In what follows, the ML-estimated Vickers hardness H_V of CrGaNi is taken as 2.91 GPa.

In what follows, the ML-estimated volume per atom of RbCuH4Cl3O2 is taken as 14.92 Å³.

In what follows, the ML-estimated volume per atom of BaV3 is taken as 24.3 Å³.

In what follows, the ML-estimated electronic permittivity of As2Pb3S8 is taken as 7.0.